Ti4SnSe8 (space group R-3m) by ML-r2SCAN meta-GGA → ρλ along the most favorable axis 29.6 ×10⁻¹⁶ Ω m²
Cr₇Ti₁₁O₂₄ (chromium titanium oxide) (space group #12), neutral V_O defect by ML-r2SCAN meta-GGA → change in total supercell magnetisation on introducing a vacancy -0.004 μ_B
glassy Fe–La–Nb–P (80 at.% Fe, 5 at.% La, 4 at.% Nb and 11 at.% P) by ML-r2SCAN meta-GGA (remark: a learned potential made the glass) → average coordination number Z 12.3
K₂Zr₃Sc₃MnS₁₄ (space group #2) by ML-r2SCAN and r2SCAN+rVV10 → highest LO frequency of the IR-active modes 404 1/cm